Surrogate-model predictions for possibly hypothetical materials (not calculations)

formula & theory & remark & result \\
\hline
MgxZn1−xO (x = 0.125)–AlxGa1−xN (x = 0.1875) heterointerface grown on In0.25Ga0.75N(0001) & ML-HSE06+SOC & this method failed a lab check & ΔE_v (Mg0.125Zn0.875O relative to Al0.1875Ga0.8125N) 0.0 eV \\
ZnS1−xTex (x = 0.75)–GaAs0.125P0.0625Sb0.8125 heterointerface grown on Cd0.375Mg0.625Se(110) & ML-HSE06+SOC & this method failed a lab check & ΔE_v (ZnS0.25Te0.75 relative to GaAs0.125P0.0625Sb0.8125) -0.9 eV \\
ZnxCd1−xTe (x = 0.3125)–ZnTe heterointerface grown on ZnTe(001) & ML-HSE06+SOC & this method failed a lab check & ΔE_v (Zn0.3125Cd0.6875Te relative to ZnTe) 0.2 eV \\
CdxMg1−xSe (x = 0.125)–In0.875Ga0.125As0.625P0.375 heterointerface grown on InAs(110) & ML-HSE06+SOC & this method failed a lab check & ΔE_v (Cd0.125Mg0.875Se relative to In0.875Ga0.125As0.625P0.375) -1.5 eV \\
InxGa1−xAs (x = 0.6875)–In0.1875Al0.8125As0.5625Sb0.4375 heterointerface grown on GaSb(001) & ML-HSE06+SOC & this method failed a lab check & ΔE_v (In0.6875Ga0.3125As relative to In0.1875Al0.8125As0.5625Sb0.4375) 0.1 eV \\
Ge–Al0.5625Ga0.4375As0.875P0.125 heterointerface grown on ZnS0.75Se0.25(110) & ML-HSE06+SOC & this method failed a lab check & ΔE_v (Ge relative to Al0.5625Ga0.4375As0.875P0.125) 1.1 eV \\
AlxGa1−xAs (x = 0.5)–GaSb heterointerface grown on Ge(110) & ML-HSE06+SOC & this method failed a lab check & ΔE_v (Al0.5Ga0.5As relative to GaSb) -1.5 eV \\
In0.6875Ga0.3125As/In0.6875Al0.3125As on GaAs0.0625Sb0.9375(001) & ML-HSE06+SOC & this method failed a lab check & ΔE_v (In0.6875Ga0.3125As relative to In0.6875Al0.3125As) 0.2 eV \\